Values estimated by a neural network (not simulated directly)

crystal  space group  functional  remark  highest-frequency Γ mode without LO–TO splitting [cm-1]
tetragonal GaPt₅P  P4/mmm  ML-DFT (r2SCAN)  without LO-TO splitting  330